Machine-learning estimates, not calculations

surrogate r2SCAN predicts that As migration by the vacancy mechanism in GaN (P63mc) (wurtzite, on Ga's site, paired with a vacancy of Ga, charge -1) has a long-range migration barrier of 2.81 eV.